CrNbV2Co2 (Amm2, no. 38) by ML-r2SCAN meta-GGA -> interband contribution to ε2 at 0.5 eV 102
TiRh3Zn2 (P3m1, no. 156) by ML-r2SCAN meta-GGA -> interband contribution to ε2 at 0.5 eV 45.4
Sc4GaSnAs (Cmcm) by ML-r2SCAN meta-GGA -> interband contribution to ε2 at 0.5 eV 25.5
La3Rh2B2C3 (I4/mmm, no. 139) by ML-r2SCAN meta-GGA -> interband contribution to ε2 at 0.5 eV 18.6
Sc2Ni2Pb (P4/mbm, no. 127) by ML-r2SCAN meta-GGA -> interband contribution to ε2 at 0.5 eV 49
Sr3Au8Bi (R3m, no. 160) by ML-r2SCAN meta-GGA -> interband contribution to ε2 at 0.5 eV 69
CaAl2Cu4Pd2Pt16 (I4mm, no. 107) by ML-r2SCAN meta-GGA -> interband contribution to ε2 at 0.5 eV 122
Sc4Zn10Ga3Ni (P3m1, no. 156) by ML-r2SCAN meta-GGA -> interband contribution to ε2 at 0.5 eV 82